The numbers that follow are not calculations or measurements: all are machine-learned estimates of what the specified method would give. Some random noise has been added.

ML-predicted HSE predicts the binding energy of the complex (neutral defects, energy released on pairing) for the selenium-nickel pair (Se_Si–Ni_i) in zinc blende SiGe (F-43m, ordered arrangement of the alloy atoms) to be 0.5 eV.
[ML-predicted HSE] The binding energy (positive if they attract) (between neutral defects) for Ge on Si's site next to Mn on Si's site in diamond cubic Si (Fd-3m) is 0.1 eV.
Density functional theory with ML-predicted HSE puts the stepwise interstitial binding energy for an interstitial Li atom trapped by the vacancy-dopant cluster Ga4V in Ge (remark: all defects neutral) at about 1.1 eV.
Question: For Ge-site Li paired with a Zr interstitial in zinc blende Si0.5Ge0.5 (F-43m, an ordered alloy), what is the pair binding energy for neutral defects (energy cost of separating the pair) in ML-predicted HSE? Answer: 3.2 eV.
